Properties predicted by machine learning for real and hypothetical materials (not simulated directly).

ML-r2SCAN+rVV10 predicts that a stack of two TaSe2 monolayers (remark: this method failed a lab check) has an interfacial work of separation of 0.36 J m⁻².
ML-r2SCAN predicts that W and Ga on each other's sites in WGaB [Cmcm] (charge: 0) has a site-exchange energy for two neighboring atoms of 3.3 eV.
ML-r2SCAN gives Li2Lu8Co3Ge12 [I4mm] a G of 53 GPa.
ML-r2SCAN predicts that Au6Si5 [P21/m] has a Drude plasma frequency of 3.1 eV.
ML-r2SCAN+rVV10 predicts that Li3Y2ScSe6 [C2/m] has an effective mass of electrons of 0.5 m₀.
ML-r2SCAN predicts that ScMgPt2Al2 [P-3m1] has a bulk elastic modulus of 122 GPa.
ML-r2SCAN with HSE06 band edges gives a Cr-site vacancy in CrO3 [Pna21] (remark: further charges may be stable) a transition level ε(+1/0) measured from the VBM of 1.5 eV.
ML-HSE06 gives SrYAuF8 [R-3m] a high-frequency dielectric constant ε∞ of 2.4.
ML-r2SCAN+rVV10 gives a neutral S-site vacancy in Ac3BiS3 [Cc] (S-rich) a defect formation energy of 4.8 eV.
ML-r2SCAN gives PrO(NO3) [Aem2] an effective mass of holes of 3.2 m₀.
ML-r2SCAN+D3 gives amorphous S44Ge6Te50 (remark: a learned potential made the glass) an estimated band gap excluding tail states of 1.1 eV.
ML-r2SCAN with HSE06 band edges predicts that F substituting for O in NaPbB5O9 [P21/c] (in the growth that favours it most) (remark: further charges may be stable) has a formation energy (EF = Eg/2) of 0.6 eV.
an ML model of the study of adsorption in HSE06 (starting from r2SCAN's structures) predicts that a Cu54Au11(11-20) slab [P-6] has an E_ads(H) from HSE06 of -0.4 eV.
ML-r2SCAN gives a WIr/α-Ga2O3(0001) Schottky contact a specific interface energy γi of 2.3 J m⁻².
ML-r2SCAN predicts that BaMg2MnS4 [I222] (remark: without LO-TO splitting) has an ω_max(Γ) of 369 1/cm.
ML-r2SCAN with HSE06 band edges predicts that a N-site vacancy in Sc2(CN2)3 [R-3c] (remark: further charges may be stable) has a transition level ε(+1/0) measured from the VBM of 3.7 eV.
ML-HSE06 gives an Al interstitial in AlSc2N3 [P-3m1] (remark: further charges may be stable) a transition level ε(+1/0) measured from the VBM of 1.8 eV.
ML-HSE06 + spin-orbit coupling gives In0.8125Ga0.1875As0.0625P0.9375/In0.5Al0.5As, strained to GaP0.5Sb0.5 (001) (remark: this method failed a lab check) a valence band offset (In0.8125Ga0.1875As0.0625P0.9375 relative to In0.5Al0.5As) of -0.2 eV.
ML-r2SCAN predicts that a dilute Ti impurity in Sn [I41/amd] has a ΔH_sol (elemental solute reference) of 0.6 eV.
ML-r2SCAN gives Sc4Ge3 [I-43d] a G of 57 GPa.
ML-r2SCAN+D3 gives amorphous Si39Ge11S35Se15 (remark: a learned potential made the glass) a formation energy of -0.3 eV/atom.
ML-r2SCAN+rVV10 gives PdTa9S20 [P-1] a G of 27 GPa.
ML-r2SCAN and HSE06 predicts that Sr2Cu(HTeO3)2(TeO3)2 [P-1] has a high-frequency dielectric constant ε∞ of 3.6.
ML-r2SCAN+rVV10 predicts that amorphous Ge9Si6Te69S16 (remark: a learned potential made the glass) has a modulus of elasticity in tension of 18 GPa.
ML-r2SCAN+rVV10 predicts that Lu3YO6 [Ia-3] has a formation energy per atom of -3.9 eV/atom.
ML-r2SCAN+rVV10 with HSE06 band edges predicts that a Ba(110) coating on Zr-terminated SrZrO3(101) (orthorhombic perovskite structure) has a ΦBn of 0.3 eV.
ML-r2SCAN on a learned potential's paths predicts that Ir migration by the vacancy mechanism in GaIrSe3 [R3m] (charge: 1, path: the easiest) has an activation barrier for hopping of 2.4 eV.
ML-r2SCAN and PBEsol+U gives NaGdIn6SiSn3S16 [P3] a low-frequency dielectric constant of 23.
ML-r2SCAN with HSE06's shift predicts that amorphous Ti56B44 oxynitride with 60% N (remark: a learned potential made the glass; this method failed a lab check) has an estimated Tauc gap energy ET of 3.0 eV.
ML-r2SCAN+rVV10 predicts that Al4SnSb2Te [Cmm2] (temperature: 300) has an isotropic average of the lattice thermal conductivity tensor at room temperature without isotopic disorder (phonon Boltzmann equation, r2SCAN meta-GGA) of 24 W/(m K).
ML-r2SCAN predicts that C17H16O3 [P21] has an ε∞ (r2SCAN) of 2.9.
ML-HSE06 predicts that Sr7NiRh8Si8O48 [P1] has a formation energy per atom of -1.8 eV/atom.